Machine-learning estimates, not calculations

Crystal  Theory  Remark  Work of interfacial separation [J m⁻²]
W2C(101)/Os(0001)  ML-r2SCAN+rVV10  -  5.05
MoB2(01-12)/Po(100)  ML-r2SCAN+rVV10  -  1.59
Tm(0001)/Mo(100)  ML-r2SCAN+rVV10  -  3.67
Ir3Si(001)/Gd3BiO3(20-1)  ML-r2SCAN+rVV10  this method failed a lab check: work of separation  3.42